Machine-learning estimates, not calculations

ML-predicted HSE06 run on monoclinic HfO2, N on O's site next to interstitial Cr finished: energy gain upon N_O(-1) + Cr_i(+3) → N_O–Cr_i(+2) = 1.59 eV
estimated HSE06 run on diamond, B in place of one C atom paired with a H_i interstitial finished: binding energy of the -2 complex = -1.33 eV
surrogate HSE06 run on wurtzite GaN, V_N vacancy paired with a K_i interstitial finished: energy released by the reaction v_N(+1) + K_i(+1) → v_N–K_i(+2) = -0.05 eV
ML-predicted HSE06 run on α-Al2O3, Hf occupying one Al site adjacent to Sn on the Al sublattice finished: energy released by the reaction Hf_Al(+1) + Sn_Al(-1) → Hf_Al–Sn_Al(0) = 1.55 eV
surrogate HSE06 run on β-Ga2O3, nearest-neighbor pair of interstitial Be and substitutional Fe on the Ga sublattice finished: fixed-charge binding energy (q = +2) = 0.01 eV